Y6Ti21C26 (yttrium titanium carbide) [Fm-3m] by ML-r2SCAN => bulk modulus 212 GPa
Cs2(BF4)F [C2/c] by ML-r2SCAN => bulk modulus 17.5 GPa
Y3Ta2NbMo8Rh [Cmcm] by ML-r2SCAN => bulk modulus 168 GPa
LiZn3TlS5 (lithium zinc thallium sulfide) [I-4] by ML-r2SCAN+rVV10 => bulk modulus 62 GPa
Pb2ZrMoO6 (lead zirconium molybdenum oxide) [P4mm] by ML-r2SCAN+U => bulk modulus 117 GPa
Cu2RhF7 (copper rhodium fluoride) [R-3] by ML-r2SCAN+U => bulk modulus 58 GPa
Sc4Mg3CdSb4S4 [P4/mmm] by ML-r2SCAN+rVV10 => bulk modulus 70 GPa
Co4Ag3Sb8Au [R-3] by ML-r2SCAN => bulk modulus 101 GPa
Li4Ba4Si2S5 [R-3m] by ML-r2SCAN => bulk modulus 43.0 GPa
Ba4As2Te [I-42d] by ML-r2SCAN => bulk modulus 31.6 GPa
ZrBe5Al9Ga5Ag2 [P4/mmm] by ML-r2SCAN => bulk modulus 96 GPa
Bi8Ge7MoTe20 [Cm] by ML-r2SCAN+rVV10 => bulk modulus 30.8 GPa